Machine-learning estimates, not calculations

Calculations on a film of half-Heusler DyNiSb(110) on cubic CuI(110) with surrogate r2SCAN+rVV10 yield a work of separation of 1.38 J/m².
With surrogate r2SCAN+rVV10, we obtain for a film of orthorhombic Ni2Ge(100) on hexagonal Tm(10-11) a work of separation of 3.56 J/m².
Calculations on Fm-3m Al(110) on I41md NbP(001) with surrogate r2SCAN+rVV10 yield a work of separation of 3.32 J/m².
Calculations on a film of body-centered tetragonal In(101) on perovskite KMgH3(100) with surrogate r2SCAN+rVV10 (remark: this method failed a lab check: work of separation) yield a work of separation of 0.39 J/m².
With surrogate r2SCAN+rVV10, we obtain for a film of α-GaGeTe(0001) on trigonal AgScSe2(0001) a work of separation of 0.63 J/m².
With surrogate r2SCAN+rVV10, we obtain for P-6m2 WC(10-10) on P63/mmc Na3P(10-10) (remark: this method failed a lab check: work of separation) a work of separation of 0.94 J/m².
With surrogate r2SCAN+rVV10, we obtain for Pm-3n Nb3Te(111) on Fm-3m Mg2Si(111) (remark: this method failed a lab check: work of separation) a work of separation of 2.55 J/m².
Calculations on a film of hexagonal WC(10-11) on monoclinic MoO2(100) with surrogate r2SCAN+rVV10 yield a work of separation of 2.78 J/m².
With surrogate r2SCAN+rVV10, we obtain for Cd(0001) on Li2SiO3(100) (lithium metasilicate structure) (remark: this method failed a lab check: a work of adhesion's change between two substrates) a work of separation of 0.3 J/m².
Calculations on R-3m Bi(0001) on Pm-3m ThRh3(111) with surrogate r2SCAN+rVV10 yield a work of separation of 2.15 J/m².
With surrogate r2SCAN+rVV10, we obtain for a film of hexagonal Sm(0001) on A15 Nb3Au(111) a work of separation of 3.23 J/m².
Calculations on a film of cubic YZn(111) on tetragonal MoSi2(001) with surrogate r2SCAN+rVV10 yield a work of separation of 2.93 J/m².
Calculations on a film of fcc Cu(111) on zinc-blende AlSb(111)B with surrogate r2SCAN+rVV10 (remark: this method failed a lab check: work of separation) yield a work of separation of 1.73 J/m².
Calculations on Sr(001) on MoO2(100) (tugarinovite structure) with surrogate r2SCAN+rVV10 (remark: this method has passed no lab check, and failed one on pairs that react) yield a work of separation of 1.96 J/m².
With surrogate r2SCAN+rVV10, we obtain for Nb(110) on YB2(10−11) (aluminium diboride structure) (remark: this method has passed no lab check, and failed one on pairs that react) a work of separation of 3.16 J/m².
Calculations on a film of tetragonal MgH2(100) on rhombohedral KTbS2(10-14) with surrogate r2SCAN+rVV10 yield a work of separation of 0.51 J/m².
Calculations on a film of hexagonal MoN(10-10) on δ-UO3(110) with surrogate r2SCAN+rVV10 (remark: this method failed a lab check: work of separation) yield a work of separation of 1.66 J/m².
With surrogate r2SCAN+rVV10, we obtain for a film of antiperovskite Ti3InN(100) on rhombohedral Ni3Se2(10-11) a work of separation of 2.96 J/m².
With surrogate r2SCAN+rVV10, we obtain for a film of orthorhombic NbB(111) on orthorhombic BaZnF4(010) (remark: this method failed a lab check: work of separation) a work of separation of 1 J/m².
With surrogate r2SCAN+rVV10, we obtain for a film of bcc Na(100) on fcc Ni(100) a work of separation of 1.54 J/m².
Calculations on a film of hexagonal Nb5N6(10-10) on tetragonal TiGa3(112) with surrogate r2SCAN+rVV10 yield a work of separation of 3.13 J/m².
Calculations on Pt(111) on OsB2(210) (ruthenium diboride structure) with surrogate r2SCAN+rVV10 (remark: this method has passed no lab check, and failed one on pairs that react) yield a work of separation of 3.92 J/m².
Calculations on I4/mcm TlInSe2(100) on F-43m GaAs(111)B with surrogate r2SCAN+rVV10 yield a work of separation of 0.49 J/m².
Calculations on R-3m Sb(0001) on R-3m NaTmS2(0001) with surrogate r2SCAN+rVV10 (remark: this method failed a lab check: work of separation) yield a work of separation of 0.25 J/m².
Calculations on a film of cubic ZnS(110) on cubic Lu2O3(110) with surrogate r2SCAN+rVV10 yield a work of separation of 1.39 J/m².
Calculations on CuPd(110) on Ti2N(111) (anti-rutile structure) with surrogate r2SCAN+rVV10 (remark: this method has passed no lab check, and failed one on pairs that react) yield a work of separation of 3.31 J/m².
With surrogate r2SCAN+rVV10, we obtain for a film of tetragonal CoSn2(110) on tetragonal Mn2Au(103) a work of separation of 2.18 J/m².
Calculations on a film of TiO2(101) [I41/amd] on monoclinic Sc2Si2O7(110) with surrogate r2SCAN+rVV10 yield a work of separation of 1.19 J/m².
With surrogate r2SCAN+rVV10, we obtain for a film of TaN(10-11) [P-62m] on monoclinic Pt3Si(10-1) a work of separation of 3.05 J/m².
With surrogate r2SCAN+rVV10, we obtain for CuAu(101) on Al-ended Ti2AlC(0001) (211 MAX structure) (remark: this method has passed no lab check, and failed one on pairs that react) a work of separation of 2.84 J/m².
With surrogate r2SCAN+rVV10, we obtain for a film of rock-salt HoS(100) on hexagonal LaSeF(10-14) (remark: this method failed a lab check: work of separation) a work of separation of 1.05 J/m².
Calculations on a film of rock-salt HoN(100) on tetragonal BaMoO4(001) with surrogate r2SCAN+rVV10 yield a work of separation of 0.75 J/m².